# Machine-learning estimates for known or invented materials

ML-r²SCAN+rVV10 gives the (010) surface of Rb5Mg10In4AlTe20 [Pmn21] an ionization potential of 3.96 eV. ML-r²SCAN+rVV10 gives the (100) surface of K2CaZrSe4 [P2/m] a surface formation energy of 0.47 J m⁻². ML-r2SCAN meta-GGA predicts that Mg7AlO7 [P4/mmm] has a G of 108 GPa. ML-r2SCAN meta-GGA predicts that gallium dissolved at low concentration in vanadium [Im-3m] has a ΔH_sol (elemental solute reference) of -0.95 eV. ML-r²SCAN+rVV10 predicts that CoAl (110) on top of TiAl-terminated Ti3AlN (001) (antiperovskite structure) (remark: this method failed a lab check) has a work of separation W_sep of 3.50 J m⁻². ML-HSE06+D3 predicts that NaCuThS3 [Cmcm] has an estimated band gap Eg of 2.87 eV. ML-r²SCAN+rVV10 predicts that BaCu3Se3 [Pm-3n] has a bulk modulus K of 67 GPa. an ML model of a learned potential gives a-As37Sb12Te29Se22 (at.%) a density of 5.08 g/cc. ML-r2SCAN meta-GGA predicts that a-SiO2–Sc2O3 (89.5 mol% SiO2, 10.5 mol% Sc2O3) (remark: a learned potential made the glass) has an estimated bandgap with tail states of 4.50 eV. ML-r2SCAN meta-GGA predicts that the (110) surface of RuAs2 [Pnnm] (from the bulk band edges) has an ionization potential of 5.38 eV. ML-r²SCAN+rVV10 with HSE06 band edges predicts that Cu3Au (111) on top of Y2SiO5 (001) (X2 oxyorthosilicate structure) has a φBn of 3.54 eV. ML-r2SCAN meta-GGA predicts that LaGa3O6 [R3] has an electron effective mass of 0.33 m₀.